Output of a DFT surrogate.

With ML-DFT-r2SCAN, we obtain for melt-quenched amorphous 64.6TeO₂–22Bi₂O₃–7.3SiO₂–6.1ZrO₂ (mol%) (remark: a learned potential made the glass) a static dielectric constant of 23.